Surrogate-model predictions

compound & method & remark & result \\
\hline
film of MnPd(110) (P4/mmm) on Pr2O2Te(101) (I4/mmm) & estimated r2SCAN+rVV10 & this method failed a lab check: work of separation & work of separation per unit area 1.1 J m-2 \\
P63/mmc Re(10-10) on I-42d AgGaSe2(101) & estimated r2SCAN+rVV10 & this method failed a lab check: work of separation & work of separation per unit area 2.3 J m-2 \\
CuPd(110) on top of N-terminated TaN(10−12) (tungsten carbide type) & estimated r2SCAN+rVV10 & this method has passed no lab check, and failed one on pairs that react & interface separation energy 2.1 J m-2 \\
P63/mmc Os(10-10) on P63/mmc Hf2S(0001) & estimated r2SCAN+rVV10 & - & work of separation per unit area 5.6 J m-2 \\
Pm-3m TaIr3(100) on P4/n SrBr2(001) & estimated r2SCAN+rVV10 & this method failed a lab check: work of separation & work of separation per unit area 0.9 J m-2 \\
film of YRh2(110) (Fd-3m) on CaMoO4(001) (I4_1/a) & estimated r2SCAN+rVV10 & this method failed a lab check: work of separation & work of separation per unit area 1.5 J m-2 \\
CuZn(110) on top of rock salt-type TiN(001) & estimated r2SCAN+rVV10 & this method has passed no lab check, and failed one on pairs that react & interface separation energy 1.7 J m-2 \\
film of NiSb2(101) (Pnnm) on P(010) (Cmce) & estimated r2SCAN+rVV10 & this method failed a lab check: work of separation & work of separation per unit area 0.4 J m-2 \\
film of LaOCl(001) (P4/nmm) on YPO4(110) (I4_1/amd) & estimated r2SCAN+rVV10 & - & work of separation per unit area 0.5 J m-2 \\
film of Tl(10-10) (P6_3/mmc) on WO3(001) (P4/nmm) & estimated r2SCAN+rVV10 & this method failed a lab check: work of separation & work of separation per unit area 0.7 J m-2 \\
film of Ta2Si(101) (I4/mcm) on PbTiO3(100) (P4mm) & estimated r2SCAN+rVV10 & this method failed a lab check: work of separation & work of separation per unit area 2.4 J m-2 \\
film of Y3Ge5(001) (Fdd2) on NbP(001) (I4_1md) & estimated r2SCAN+rVV10 & - & work of separation per unit area 3.2 J m-2 \\